Values estimated by a neural network for known or invented materials (not simulated directly).

rhodium(111)/antimony trioxide (100); ML-r²SCAN+rVV10 with HSE06 band edges; Schottky barrier height for electrons 1.46 eV
rhenium(0001)/gallium nitride (11−20); ML-r²SCAN+rVV10 with HSE06 band edges; Schottky barrier height for electrons 1.10 eV
Cr(110) on Si2N2O(010) (sinoite structure); ML-r²SCAN+rVV10 with HSE06 band edges; Schottky barrier height for electrons 3.78 eV
titanium nitride (001)/disilicon dinitride oxide (010); ML-r²SCAN+rVV10 with HSE06 band edges; Schottky barrier height for electrons 3.71 eV
rhenium(0001)/magnesium aluminate (001); ML-r²SCAN+rVV10 with HSE06 band edges; Schottky barrier height for electrons 3.29 eV
palladium(001)/lanthanum indate (100); ML-r²SCAN+rVV10 with HSE06 band edges; Schottky barrier height for electrons 2.00 eV
tungsten(110)/TiO2-terminated strontium titanate (001); ML-r²SCAN+rVV10 with HSE06 band edges; Schottky barrier height for electrons 0.16 eV
thallium(0001)/yttrium orthoaluminate (001); ML-r²SCAN+rVV10 with HSE06 band edges; Schottky barrier height for electrons 3.27 eV
Pb(001) on Si3N4(0001) (α-silicon nitride structure); ML-r²SCAN+rVV10 with HSE06 band edges; Schottky barrier height for electrons 3.96 eV
tin(100)/tin dioxide (100); ML-r²SCAN+rVV10 with HSE06 band edges; Schottky barrier height for electrons -0.66 eV
cobalt aluminide (110)/ceria(111); ML-r²SCAN+rVV10 with HSE06 band edges; Schottky barrier height for electrons 0.74 eV
titanium nitride (001)/Al2SiO5(001); ML-r²SCAN+rVV10 with HSE06 band edges; Schottky barrier height for electrons 2.51 eV